Estimates, from a fitted model

For each compound: ML-estimated thermal conductivity λ [W/(cm K)]; ML-estimated formation enthalpy per atom [eV atom⁻¹]; ML-estimated highest phonon frequency [meV]; ML-estimated shear modulus [GPa]
Ga0.05Ge0.95Nb4S8 | 0.0212 -1.13 55.4 49.4
P4/nmm BiFPbS3Zn | 0.0073 -0.94 45.3 25.3
MgSiN2In0.016Yb0.004O0.03 | 0.187 -1.41 123 107
Pmn2_1 H2KNiPS5 | 0.0160 -0.59 191 12.5
Bi2Br3Cs3I6 | 0.00201 -1.12 21.1 6.8
NaPSr | 0.0247 -0.97 28.5 29.1
Se0.98S0.02 | 0.0122 0.03 36.4 9.4
HgSe4Yb2 | 0.0113 -1.42 25.2 18.4
R3m CrCuTe2 | 0.0131 -0.31 31.1 23.8
BeTl2In2Se5 | 0.0053 -0.61 60.4 14.9
P-3m1 La4Mg2P5 | 0.0188 -1.45 41.3 38.2
Ag2Re3S6 | 0.0135 -0.42 52.2 27.6
Rb0.9K0.1FeMo2O8 | 0.0243 -1.99 119 17.7
K(CsO)2 | 0.0102 -1.24 59.7 8.7
As3Ni | 0.162 -0.19 36.2 54
NdTlO2 | 0.0162 -2.49 52.8 31.5
I4/mcm AlKTe2 | 0.0118 -0.96 41.5 12.8
ordered Ca2Ge0.25Sn0.75 | 0.0096 -0.72 26.5 20.4
R-3m Bi1.8Cr0.2Te3 | 0.0115 -0.18 18.9 18.7
IrSe4Sr2 | 0.0104 -1.30 28.3 22.8
Na4O3Sr | 0.0486 -1.85 45.5 34.3
Im-3 OsSb3 | 0.062 -0.20 28.6 64
AlMn4 | 0.100 -0.17 42.3 70
LiIn2AgS4 | 0.0195 -0.81 47.7 16.8